# Predictions of a model fitted to DFT for real and hypothetical materials

[ML-r2SCAN+rVV10] monoclinic C22H12S4 (C2/c), absolute temperature 300 K: isotopically pure lattice thermal conductivity = 2.12 W/(m K)